Neural-network predictions for known or invented materials

an ML model of the study of adsorption in HSE06+D4 (starting from r²SCAN's structures) gives a (081)-oriented surface of Ta$_{2}$Sc$_{12}$La$_{6}$Se$_{2}$S$_{7}$O$_{3}$ [Cmmm] an energy change on hydrogen adsorption using the HSE06 hybrid functional with Grimme's D4 dispersion of -1.28 eV.
ML-DFT-r2SCAN gives NaNi2Te3 [P63/mmc] a formation energy from the elements of -0.40 eV/atom.
ML-HSE06 + SOC gives the AlAs$_{0.0625}$P$_{0.9375}$/In$_{0.3125}$Al$_{0.6875}$P interface, (001) orientation, at the in-plane lattice constant of InP (remark: this method failed a lab check) a ΔE$_{c}$ (In$_{0.3125}$Al$_{0.6875}$P relative to AlAs$_{0.0625}$P$_{0.9375}$) of 0.23 eV.
ML-DFT-r2SCAN predicts that the crystalline SrAlN$_{2}$/HfO$_{2}$ interface, with 4.5 interfacial O atoms per nm² (remark: a learned potential made the glass; this method failed a lab check) has a gate electrode EWF of 3.98 eV.
an ML model of a dielectric-dependent hybrid + SOC gives CaTiO3/Sr0.5Pb0.5Hf0.5Ge0.5O3 on NdGaO3(001) (remark: this method failed a lab check) a ΔE$_{c}$ (Sr$_{0.5}$Pb$_{0.5}$Hf$_{0.5}$Ge$_{0.5}$O$_{3}$ relative to CaTiO$_{3}$) of 1.14 eV.
ML-PBEsol + SOC gives BiIn$_{2}$Te [R$\bar{3}$m] a bulk resistivity at room temperature of 23.4 μΩ cm.
ML-r²SCAN+rVV10 predicts that Zr$_{2}$LiBr$_{9}$ [P2/c] has a hole effective mass of 3.19 m_e.
ML-r²SCAN and r²SCAN+rVV10 predicts that CuLaTeSe [P3m1] has a static ε$_{r}$ of 15.4.
ML-DFT-r2SCAN gives amorphous Ni65B17Ta10P8 (remark: a learned potential made the glass) a ΔE$_{f}$ of -0.25 eV/atom.
ML-r²SCAN+rVV10 gives amorphous Si23Sb24Te53 (remark: a learned potential made the glass) a modulus of elasticity in tension of 20.0 GPa.
ML-r²SCAN+rVV10 gives Tl3La2YS6 [C2/m] a hole effective mass of 0.41 m_e.
ML-DFT-r2SCAN predicts that a (010)-oriented surface of ZnErNaSe$_{3}$ [Cmcm] has a surface energy of 0.28 J m⁻².
ML-r²SCAN+rVV10 gives AgScO$_{2}$(0001) (R$\bar{3}$m) grown on PbTi$_{3}$O$_{7}$(100) (P2$_{1}$/m) (remark: this method failed a lab check) a work of separation per unit area of 1.41 J m⁻².
ML-HSE06, on the structure from r²SCAN gives AgGd3W3SiO16 [P-1] an optical dielectric constant of 4.11.
ML-r²SCAN with HSE06's shift predicts that Si$_{23.8}$B$_{10.7}$Al$_{6.6}$O$_{30.1}$N$_{28.9}$ glass (remark: a learned potential made the glass; this method failed a lab check) has an estimated Tauc-plot optical bandgap of 5.13 eV.
ML-HSE06 + SOC predicts that the In$_{0.3125}$Al$_{0.6875}$P/AlAs interface, (110) orientation, at the in-plane lattice constant of Zn$_{0.125}$Mg$_{0.875}$S (remark: this method failed a lab check) has a ΔE$_{c}$ (AlAs relative to In$_{0.3125}$Al$_{0.6875}$P) of 0.01 eV.